Surrogate-model predictions

Formula  Functional  Remark  Work of separation per unit area [J/m^2]
Pnma PtSi(100) on R-3m Tl2O(0001)  surrogate r²SCAN+rVV10  this method failed a lab check: work of separation  1.08
ThRh₃(111) (Pm3̄m) on a B₁₃C₂(011̄2) (R3̄m) substrate  surrogate r²SCAN+rVV10  -  4.43
Ru(101̄1) (P6₃/mmc) on a CaSnO₃(101̄4) (R3̄) substrate  surrogate r²SCAN+rVV10  this method failed a lab check: work of separation  1.86
ZrMo₂(100) (Fd3̄m) on a ScSe(100) (Fm3̄m) substrate  surrogate r²SCAN+rVV10  -  2.63
CuAu(001) (P4/mmm) on a Ni₂B(101) (I4/mcm) substrate  surrogate r²SCAN+rVV10  -  4.02
DyH₂(110) (Fm3̄m) on a Cu₃Ge(100) (Pmmn) substrate  surrogate r²SCAN+rVV10  -  1.68
AlN(112̄0) (P6₃mc) on an YScO₃(110) (Pnma) substrate  surrogate r²SCAN+rVV10  -  2.69
Pm-3n Mo3Ge(110) on Pnma ThS2(011)  surrogate r²SCAN+rVV10  this method failed a lab check: work of separation  2.37
Ca(110) (Fm3̄m) on a VIr₃(110) (Pm3̄m) substrate  surrogate r²SCAN+rVV10  -  3.58
Tc(0001) (P6₃/mmc) on a CaMoO₄(101) (I4₁/a) substrate  surrogate r²SCAN+rVV10  this method failed a lab check: work of separation  0.96
Co₂MnSi(111) (Fm3̄m) on an InTe(111) (Fm3̄m) substrate  surrogate r²SCAN+rVV10  -  2.34
In(101) (I4/mmm) on a NiTe₂(0001) (P3̄m1) substrate  surrogate r²SCAN+rVV10  -  0.72
Fddd Ag2SO4(011) on P-4m2 Ga2AsP(112) [zincblende (110)]  surrogate r²SCAN+rVV10  -  1.31
CuAl(112̄) (C2/m) on a Nb₄AlC₃(0001) (P6₃/mmc) substrate  surrogate r²SCAN+rVV10  -  3.81
InSe(0001) (P6₃/mmc) on an AlP(111)B (F4̄3m) substrate  surrogate r²SCAN+rVV10  -  0.21
Pm-3m Ni3Si(111) on R-3c CaCO3(0001)  surrogate r²SCAN+rVV10  this method failed a lab check: work of separation  0.81
P42/mnm TiO2(110) on P63mc AlN(0001)A  surrogate r²SCAN+rVV10  -  1.53
TaNi₃(100) (Pmmn) on a TaSi₂(101̄1) (P6₄22) substrate  surrogate r²SCAN+rVV10  -  4.25
LaSn₃(100) (Pm3̄m) on a Ni₂Ge(100) (Pnma) substrate  surrogate r²SCAN+rVV10  -  2.16
NdCd(110) (Pm3̄m) on a Ta₂N(101̄0) (P3̄1m) substrate  surrogate r²SCAN+rVV10  -  2.99
Pm-3m Ni3Si(110) on P6222 NbSi2(10-10)  surrogate r²SCAN+rVV10  -  5.07
Ta₂C(0001) (P3̄m1) on a NaBiO₃(0001) (R3̄) substrate  surrogate r²SCAN+rVV10  this method failed a lab check: work of separation  6.01
Ac(111) (Fm3̄m) on a MoN(101̄0) (P6₃mc) substrate  surrogate r²SCAN+rVV10  -  2.65
Ca(111) (Fm3̄m) on a GaS(0001) (P6₃/mmc) substrate  surrogate r²SCAN+rVV10  this method failed a lab check: work of separation  0.89